Ba$_2$CaCo$_6$O$_{12}$(11$\bar{2}$0) surface (space group R$\bar{3}$, no. 148) by ML-r²SCAN => surface formation energy 1.21 J/m2